Estimated by a model fitted to DFT

monoclinic ZrO2, Mg atom occupying a Zr site beside substitutional Li on the Zr sublattice by ML-predicted HSE06 (remark: shallow levels aren't counted) → transition level above valence band (0/-1) 1.06 eV
Hf0.5Zr0.5O2 in hafnia's polar orthorhombic form, with Hf and Zr in alternate (001) planes, Lu on Zr's site next to S on O's site by ML-estimated HSE06 (remark: shallow levels aren't counted) → E(+5/+3) − E_VBM 1.23 eV
wurtzite GaN [P63mc], first-neighbour pair formed by the Y-on-Ga substitution and an empty N lattice site by surrogate HSE06 (remark: shallow levels aren't counted) → thermodynamic +3/+2 level above the valence band 0.33 eV
low quartz (SiO2), extra, interstitial C atom paired with a F interstitial by ML-HSE06 (remark: shallow levels aren't counted) → ε(+1/0) above the valence band maximum 3.56 eV
wurtzite BeO [P63mc], B_Be-Zn_Be pair by surrogate HSE06 (remark: shallow levels aren't counted) → location of ε(-4/-5) above the valence band edge 9.44 eV
rutile TiO2, Mg on Ti's site next to W on Ti's site by ML-predicted HSE06 (remark: shallow levels aren't counted) → 0/-1 ionization level above the VBM 2.77 eV
wurtzite ZnO, I occupying one O site directly beside the Co_i defect by surrogate HSE06 (remark: shallow levels aren't counted) → thermodynamic +3/+2 level above the valence band 0.74 eV
4H-SiC, Au on Si's site next to Hf on C's site by surrogate HSE06 (remark: shallow levels aren't counted) → transition level for 0/-1 relative to the VBM 1.72 eV
ferroelectric orthorhombic HfO2, 1NN complex of Be on the Hf sublattice with Lu at a site normally held by Hf by ML-HSE06 (remark: shallow levels aren't counted) → transition level above valence band (0/-1) 1.07 eV
C [Fd-3m], Ni interstitial directly beside a vacancy left by a missing C atom by ML-HSE06 (remark: shallow levels aren't counted) → 0/-1 level, VBM-referenced 2.6 eV
zinc-blende GaAs [F-43m], nearest-neighbor pair of K at a Ga site and C at an As site by surrogate HSE06 (remark: shallow levels aren't counted) → 0/-1 level relative to the VBM 0.16 eV
zinc-blende ZnSe [F-43m], 1NN complex of substitutional Na on the Zn site with Ga on the Se sublattice by surrogate HSE06 (remark: shallow levels aren't counted) → ε(+2/0) above the valence band maximum 0.63 eV
2H-WS2, nearest-neighbor pair of tin replacing a tungsten atom and rhenium in place of one tungsten atom by ML-HSE06 (remark: shallow levels aren't counted) → 0/-1 level, VBM-referenced 0.11 eV
diamond cubic Si [Fd-3m, No. 227], Li interstitial paired with substitutional vanadium by estimated HSE06 (remark: shallow levels aren't counted) → (1+/0) level relative to the valence band maximum 0.51 eV